These calculated values have been blurred a little, so none is exact.

The approximate HSE06 hybrid DFT number for the pairing energy (isolated defects minus complex) for neutral pair from neutral constituents of a defect pair of a substitutional indium impurity and a substitutional nitrogen impurity in Si (elemental silicon) is about 2.0 eV.
System: a defect pair of chlorine replacing oxygen and sulfur replacing oxygen in ZnO (zinc monoxide); functional: approximate HSE06 hybrid DFT; pairing energy (isolated defects minus complex) for neutral pair from neutral constituents: 0.6 eV.
Evaluating the pairing energy (isolated defects minus complex) for neutral pair from neutral constituents for a defect pair of antisite zinc on the gallium sublattice and a vacant gallium site in monoclinic InGaZnO4 (indium gallium zinc oxide) (P2/m, chemically ordered alloy) (remark: the host may rearrange around Zn_Ga–v_Ga(0); the host may rearrange around v_Ga(0); v_Ga can rearrange into a lower defect) with approximate HSE06 hybrid DFT gives about 1.6 eV.
With the approximate HSE06 hybrid DFT functional, the pairing energy (isolated defects minus complex) for neutral pair from neutral constituents for a defect pair of cadmium replacing indium and silicon replacing indium in InP (indium monophosphide) works out to 1.58 eV.
Next is a defect pair of silver replacing zinc and an interstitial hydrogen atom in zinc blende ZnS, where approximate HSE06 hybrid DFT puts the pairing energy (isolated defects minus complex) for neutral pair from neutral constituents at 3.7 eV.
For the pairing energy (isolated defects minus complex) for neutral pair from neutral constituents of a defect pair of gallium replacing germanium and nitrogen replacing oxygen in rutile germanium(IV) oxide, approximate HSE06 hybrid DFT yields -0.08 eV.
For a defect pair of germanium replacing lanthanum and nitrogen replacing oxygen in A-type lanthanum sesquioxide, the approximate HSE06 hybrid DFT pairing energy (isolated defects minus complex) for neutral pair from neutral constituents is 2.51 eV.
For a defect pair of beryllium replacing indium and a vacant indium site in InP (indium monophosphide) (remark: Be_In–v_In(0) can rearrange into a lower defect; the host may rearrange around Be_In–v_In(0); Be_In–v_In can rearrange into a lower defect; v_In(0) can rearrange into a lower defect; the host may rearrange around v_In(0); v_In can rearrange into a lower defect), the pairing energy (isolated defects minus complex) for neutral pair from neutral constituents at the approximate HSE06 hybrid DFT level of theory is about 2.07 eV.
The approximate HSE06 hybrid DFT functional places the pairing energy (isolated defects minus complex) for neutral pair from neutral constituents for Cl on O's site next to Nb on Zr's site in monoclinic ZrO2 (P21/c) at about 1.0 eV.
As for a defect pair of carbon replacing nitrogen and phosphorus replacing nitrogen in GaN (gallium mononitride), the pairing energy (isolated defects minus complex) for neutral pair from neutral constituents with approximate HSE06 hybrid DFT comes out at about -0.1 eV.
